Surrogate-model predictions:

When I41md NbAs(101) on P42/nmc HfO2(101), fit 3 is calculated with ML-r2SCAN+rVV10 (remark: this method failed a lab check), the ideal work of separation is 1.41 J m⁻².
When the InAs–In$_{0.6875}$Al$_{0.3125}$As$_{0.1875}$P$_{0.8125}$ heterointerface, (001) orientation, at the in-plane lattice constant of InP is calculated with ML-HSE06+SOC (remark: this method failed a lab check), the CBO (In$_{0.6875}$Al$_{0.3125}$As$_{0.1875}$P$_{0.8125}$ relative to InAs) is 0.80 eV.